Estimates, from a fitted model

Each compound, then its ML-estimated thermal conductivity [W/mK]
CdP = 2.3
YBrO = 3.9
Ga1.84Al0.16Ir = 17
La2FeMoO6 = 2.5
CsMgBi = 2.0
RbAg2I3 = 0.16
SrLu2O4 (Pnma) = 2.7
K3HgC5O11 = 1.3
Nb0.64Mo0.36 = 90